These calculated values have been blurred a little, so none is exact.

We consider vacancy-mediated vanadium diffusion on the copper sublattice in Cu, for which the approximate r2SCAN solute-vacancy binding energy (positive if they attract) is about -0.02 eV.
Going by approximate r2SCAN, the solute-vacancy binding energy (positive if they attract) for Ge migration by the vacancy mechanism in Ir (Fm-3m, fcc, on Ir's site, paired with a vacancy of Ir) should be 0.34 eV.
With exchange and correlation described by approximate r2SCAN, the solute-vacancy binding energy (positive if they attract) for vacancy-mediated vanadium diffusion on the ruthenium sublattice in Ru is about 0.01 eV.
We report the approximate r2SCAN solute-vacancy binding energy (positive if they attract) for Pd migration by the vacancy mechanism in Ta (Im-3m, bcc, on Ta's site, paired with a vacancy of Ta) as 0.3 eV.
Our approximate r2SCAN estimate of the solute-vacancy binding energy (positive if they attract) for diffusion of the W(Ti)-V(Ti) complex in Ti (P63/mmc, hcp) is 0.2 eV.
The table lists the approximate r2SCAN solute-vacancy binding energy (positive if they attract) for diffusion of the Co(Ta)-V(Ta) complex in Ta (Im-3m, bcc) as 0.33 eV.
For diffusion of the Mn(Rh)-V(Rh) complex in Rh, approximate r2SCAN gives the solute-vacancy binding energy (positive if they attract) as 0.02 eV.
